Surrogate-model predictions

ML-estimated HSE06 predicts that one Si atom in place of a host O atom as a nearest neighbour of the Ge-on-Ti substitution in anatase TiO2 (remark: shallow levels aren't counted) has a transition level above valence band (+2/0) of 3.03 eV.

estimated HSE06 predicts that the nearest-neighbour configuration of the Nb-on-Ga substitution and the Ni_i defect in wurtzite GaN (remark: shallow levels aren't counted) has a thermodynamic +2/+1 level above the valence band of 1.93 eV.

ML-estimated HSE06 predicts that a Nb atom occupying a Hf site paired with Nb substituting for Hf in monoclinic HfO2 (P21/c) (remark: shallow levels aren't counted) has a ε(+2/+1) above the valence band maximum of 3.51 eV.

ML-predicted HSE06 gives a Sc atom occupying a Ga site paired with a Ga vacancy in zinc-blende GaAs (remark: shallow levels aren't counted) a (0/-1) level measured from the valence band maximum of 0.22 eV.

ML-HSE06 gives substitutional N on the O site next to one Sb atom in place of a host Zn atom in wurtzite ZnO (P63mc) (remark: shallow levels aren't counted) a transition level for +2/+1 relative to the VBM of 2.13 eV.

ML-predicted HSE06 gives a nearest-neighbor pair of Y at an Al site and Si in place of one Al atom in rhombohedral LaAlO3 (remark: shallow levels aren't counted) a thermodynamic +2/+1 level above the valence band of 0.19 eV.

estimated HSE06 hybrid DFT predicts that a pair made of Cr in an interstitial position and vanadium in an interstitial position in molybdenite (MoS$_2$) (P6$_3$/mmc, #194) (remark: shallow levels aren't counted) has a (3+/2+) defect level above the top of the valence band of 0.32 eV.

ML-HSE06 gives Ge occupying one Al site paired with an extra Cr atom between lattice sites at nearest-neighbour distance in α-Al2O3 (remark: shallow levels aren't counted) a +4/+3 level relative to the VBM of 1.12 eV.

surrogate HSE06 gives Cl on N's site next to Se on N's site in wurtzite AlN (P63mc) (remark: shallow levels aren't counted) a transition level above valence band (+3/+2) of 4.18 eV.

ML-estimated HSE06 predicts that a complex of La at a Zr site and W replacing a Zr atom in HfZrO4 (Pc) (an ordered alloy) (remark: shallow levels aren't counted) has a transition level above valence band (-3/-4) of 5.12 eV.

surrogate HSE06 predicts that a nearest-neighbor pair of La in place of one Ge atom and La in place of one Ge atom in germanium (remark: shallow levels aren't counted) has a +1/0 level, VBM-referenced of 0.28 eV.

ML-predicted HSE06 gives Zr occupying one Y site and one Be atom in place of a host Y atom on neighbouring sites in C-type Y2O3 (remark: shallow levels aren't counted) a 0/-1 ionization level above the VBM of 5.22 eV.

surrogate HSE06 gives the Fe_Si-P_Si complex in α-quartz SiO2 (remark: shallow levels aren't counted) a +1/0 level relative to the VBM of 1.18 eV.

ML-predicted HSE06 predicts that the Mg_Zr-Cl_i complex in ZrSiO4 (I41/amd) (remark: shallow levels aren't counted) has a (+1/0) level measured from the valence band maximum of 0.63 eV.

surrogate HSE06 predicts that the nearest-neighbour configuration of a single Li interstitial and the Al-on-Sn substitution in α-SnO (remark: shallow levels aren't counted) has a transition level for +1/0 relative to the VBM of 0.03 eV.

ML-HSE06 predicts that Be replacing a Si atom next to Ge on the Si site in β-Si3N4 (remark: shallow levels aren't counted) has a position of the -2/-4 level above the VBM of 5.49 eV.

ML-estimated HSE06 gives a nearest-neighbor pair of a Fe atom at an interstitial site and substitutional P on the In sublattice in cubic InP (F-43m) (remark: shallow levels aren't counted) a +3/+2 ionization level above the VBM of 0.1 eV.

ML-estimated HSE06 gives the first-neighbour pair formed by a single Se atom replacing O and the O vacancy in rock-salt MgO (remark: shallow levels aren't counted) a thermodynamic charge transition level (+1/0) from the valence band of 3.84 eV.

ML-predicted HSE06 predicts that one Al atom in place of a host Zr atom and the Si_O substitutional defect on neighbouring sites in baddeleyite (ZrO2) (remark: shallow levels aren't counted) has an energy of the -2/-3 transition above the valence band top of 3.76 eV.

ML-HSE06 predicts that a nearest-neighbor pair of oxygen at a hafnium site and carbon substituting for hafnium in HfSiO4 (I41/amd) (remark: shallow levels aren't counted) has a +2/+1 ionization level above the VBM of 1.09 eV.

ML-predicted HSE06 predicts that a nearest-neighbor pair of interstitial Cl and B at a La site in hexagonal La2O3 (remark: shallow levels aren't counted) has a transition level above valence band (+2/+1) of 0.83 eV.

ML-estimated HSE06 predicts that the Ga-on-Si substitution as a nearest neighbour of an interstitial N atom in 4H-SiC (remark: shallow levels aren't counted) has an energy of the +1/0 transition above the valence band top of 0.53 eV.

ML-estimated HSE06 predicts that an interstitial Co atom next to a single O vacancy in Si2N2O (Cmc21) (remark: shallow levels aren't counted) has a +1/0 charge-state transition energy above the VBM of 3.82 eV.

estimated HSE06 predicts that a vacancy left by a missing Si atom and the Be_Ge substitutional defect on neighbouring sites in zinc-blende SiGe (an ordered alloy) (remark: shallow levels aren't counted) has a 0/-1 thermodynamic level (from VBM) of 0.32 eV.

ML-predicted HSE06 gives B on C's site next to Ga on C's site in diamond (C) (remark: shallow levels aren't counted) a location of ε(-1/-2) above the valence band edge of 3.95 eV.

ML-estimated HSE06 predicts that a complex of arsenic substituting for oxygen and substitutional beryllium on the indium sublattice in bixbyite In2O3 (Ia-3) (remark: shallow levels aren't counted) has a transition level for +2/0 relative to the VBM of 2.24 eV.

ML-predicted HSE06 predicts that the first-neighbour pair formed by one Cu atom in an interstitial position and the S-on-As substitution in In0.5Ga0.5As, with In and Ga in alternate (001) planes (the real alloy is mostly random) (remark: shallow levels aren't counted) has a +2/0 ionization level above the VBM of 0.54 eV.

ML-HSE06 gives Ti on B's site next to interstitial Cl in zinc-blende BAs (remark: shallow levels aren't counted) a transition level above valence band (0/-1) of 1.55 eV.

estimated HSE06 gives the first-neighbour pair formed by C on the O sublattice and the Y_Ge substitutional defect in tetragonal GeO2 (remark: shallow levels aren't counted) a transition level above valence band (0/-1) of 2.7 eV.

estimated HSE06 gives the C_O-Mg_Sn complex in rutile SnO2 (remark: shallow levels aren't counted) a position of the +2/0 level above the VBM of 2.5 eV.

ML-predicted HSE06 predicts that Al on Sc's site next to Se on O's site in bixbyite Sc2O3 (remark: shallow levels aren't counted) has a transition level above valence band (0/-1) of 5.69 eV.

ML-HSE06 gives the first-neighbour pair formed by the C-on-W substitution and substitutional Ta on the W site in 2H-WSe2 (remark: shallow levels aren't counted) a E(0/-1) − E_VBM of 0.12 eV.